Crystal & Space group & Method & Remark & Gap slope with pressure [meV/GPa] \\
\hline
CsNd2Na3Te5 & Cmcm & ML-r2SCAN+rVV10 & 4f levels left out & -82 \\
K2BaCl4 & I4/mmm & ML-r2SCAN+rVV10 & - & 57 \\
HgCrSeO6 & C2 & ML-r²SCAN & - & -3 \\
YCsMgF6 & P42nm & ML-r²SCAN & - & 87 \\